None of the values below was calculated or measured; each is a machine-learned estimate of what the named method would yield. Some random noise has been added.

We report the ML-r2SCAN+rVV10 relaxed interfacial work of separation for the Ir(111)/rhombohedral MoB2-type MoB2(01-12) interface with 2.3 atoms of Cl per square nanometre (remark: this method has passed no lab check, and failed one on pairs that react) as about 2.00 J/m².
Modelling the Cu3Au(111)-on-CrB-type VB(101) interface carrying O at 1/2 monolayer coverage (remark: not checked against measurements) with ML-r2SCAN, one finds that the relaxed adhesion energy (work per area to split the interface, minimized over which surface keeps the impurity) is 0.2 J/m².
The table lists the ML-r2SCAN relaxed interfacial work of separation for Bi(0001) on MnP-type NiSi(210) with B impurities at 5.7e14 cm⁻² trapped beneath the film (remark: not checked against measurements) as about 0.8 J/m2.
With the ML-r2SCAN functional, the relaxed work of separation for the Ni(111)/Si3N4(0001) (α-silicon nitride structure) boundary decorated with H impurities at 7.7e14 cm⁻² (remark: not checked against measurements) works out to 1.3 J/m2.
Turning to Au(111) on CeO2(110) (fluorite structure) with Cl at an areal density of 10.8 nm^-2 where the two meet (remark: not checked against measurements), the ML-r2SCAN work of adhesion (energy per area to part the interface into relaxed surfaces, leaving the impurity where the energy is lower) amounts to about 0.65 J/m2.
System: TiN(001) bonded to WC-ended W2C(110) (ζ-Fe2N structure) with 11.3 atoms/nm² of Cl in between (remark: not checked against measurements); functional: ML-r2SCAN; relaxed interfacial work of separation: 1.1 J/m².
Question: For the Al(001)/orthorhombic perovskite-type LaScO3(100) interface after the addition of P impurities at 4.4e14 cm⁻² (remark: this method failed a lab check: a work of adhesion's change between two substrates), what is the relaxed work of separation (impurity left on the energetically preferred surface) in ML-r2SCAN+rVV10? Answer: 1.4 J/m2.
For a system consisting of the Cr(110)/N-ended TaN(0001) (tungsten carbide structure) stack with B at an areal density of 2.0 nm^-2 between the layers (remark: this method has passed no lab check, and failed one on pairs that react), the ML-r2SCAN+rVV10 relaxed separation energy per unit area is 4.89 J/m2.
Our ML-r2SCAN+rVV10 estimate of the work of adhesion (energy per area to part the interface into relaxed surfaces, leaving the impurity where the energy is lower) for LaAlO3(10-14) (rhombohedral perovskite structure) coated with RuAl(110), with B at an areal density of 13.6 nm^-2 at the boundary (remark: this method failed a lab check: a work of adhesion's change between two substrates) is about 2.3 J/m².
In the ML-r2SCAN+rVV10 description of a film of Ti(0001) on YF3(001) (β-YF3 structure) with a sheet density of 1.0e15 H atoms per cm² at the interface (remark: this method failed a lab check: a work of adhesion's change between two substrates), the relaxed work of adhesion is 1.0 J/m2.
